compound; space group; method; absorptive part of the interband relative permittivity at 1.5 eV
W2Rh3Zn; P4/mmm; ML-r²SCAN; 36
tetragonal MnFe2Sr; I4/mmm, tetragonal; ML-r²SCAN; 18
tetragonal La3Ag2B2O3; I4/mmm, tetragonal; ML-r²SCAN; 6.2
SrNiGe3; Cm; ML-r²SCAN; 21
orthorhombic Y24Al12SiAg3Se8; Imm2, orthorhombic; ML-r²SCAN; 20
cubic AlCu2Pt; Im-3, cubic; ML-r²SCAN; 18
tetragonal CaLa2CN; P4/mmm, tetragonal; ML-r2SCAN+rVV10; 7
tetragonal Au9GaSb2; P4/mmm, tetragonal; ML-r²SCAN; 30
orthorhombic TiMn2GaC; Cmcm, orthorhombic; ML-r²SCAN; 25
hexagonal ZrSnGaC; P-6m2, hexagonal; ML-r²SCAN; 25
tetragonal Mg8CuIr3Pt4Rh7; P4mm, tetragonal; ML-r²SCAN; 29
orthorhombic Mg4SiCBi; Cmcm, orthorhombic; ML-r²SCAN; 8
hexagonal Zr4Pt2SbTe; P63mc, hexagonal; ML-r²SCAN; 20
orthorhombic BaSr2Cr3Cu3Te9; Cmcm, orthorhombic; ML-r2SCAN+rVV10; 5.5
tetragonal Sc2Pt2Al; P4/mbm, tetragonal; ML-r²SCAN; 21
Sc6Ge2SbS3; P4/m; ML-r²SCAN; 14
monoclinic Au6Ga2Sb; C2/m, monoclinic; ML-r²SCAN; 32
cubic Ni15Ir; Pm-3m, cubic; ML-r²SCAN; 32
Mn2Ag2SbAsAu18; P321; ML-r²SCAN; 25
orthorhombic Y5GaIr2; Pbam, orthorhombic; ML-r²SCAN; 23
monoclinic Sr3B4Os6N2; P21/m, monoclinic; ML-r²SCAN; 17
tetragonal Sr5AgGa4; P4/mmm, tetragonal; ML-r²SCAN; 15
cubic YZrGa4; F-43m, cubic; ML-r²SCAN; 30
rhombohedral Ti3TaS8; R-3m, rhombohedral; ML-r2SCAN+rVV10; 11
hexagonal V4Al23; P63/mmc, hexagonal; ML-r²SCAN; 43
trigonal CaPt6B4; P-3m1, trigonal; ML-r²SCAN; 16
hexagonal Mg3IrGe2In3; P-62m, hexagonal; ML-r²SCAN; 21
monoclinic Ca3Al7Si4; C2/m, monoclinic; ML-r²SCAN; 30
orthorhombic Ca6PtGa5; Cmmm, orthorhombic; ML-r²SCAN; 15
trigonal LaCd2Bi2; P-3m1, trigonal; ML-r2SCAN+rVV10; 16
tetragonal YAg6As2; P4/mmm, tetragonal; ML-r²SCAN; 19
tetragonal Ru3Zn2; P42/mnm, tetragonal; ML-r²SCAN; 47